Machine-learning estimates, not calculations

Within ML-HSE06, the 1NN complex of B at a site normally held by Al with Cl at an interstitial site in wurtzite AlN (remark: shallow levels aren't counted) is found to have an energy of the 0/-1 transition above the valence band top of 3.57 eV.

Cl on C's site next to O on C's site in 4H-SiC was studied in ML-predicted HSE06, where its binding energy (positive if they attract) (Cl_C(+1) + O_C(0) → Cl_C–O_C(+1)) equals 1.3 eV.

Y substituting for Al adjacent to Ag at a site normally held by Al in corundum (Al2O3) was studied in estimated HSE06 (remark: shallow levels aren't counted), where its +1/0 level, VBM-referenced equals 0.55 eV.

Within ML-estimated HSE06, Fe at a site normally held by Ga with Si at a site normally held by N as its nearest neighbour in wurtzite GaN in P63mc (remark: shallow levels aren't counted) is found to have a distance of the +2/+1 level below the conduction band of 2.46 eV.